triclinic Cs₂NaV₈Sn₁₆O₄₆ (P1) was studied in ML-r²SCAN+U+rVV10, where its maximum local magnetic moment equals 1.43 Bohr magnetons.